ML estimates for real and hypothetical materials (not first-principles results).

[ML-r2SCAN meta-GGA] orthorhombic Ta₂SiBOs [Pmmm, #47]: density of states at the Fermi energy including spin-orbit interaction = 0.379 per eV per atom
[ML-r2SCAN meta-GGA] rhombohedral Rh₄PdPt₂ [R-3m, #166]: density of states at the Fermi energy including spin-orbit interaction = 1.43 per eV per atom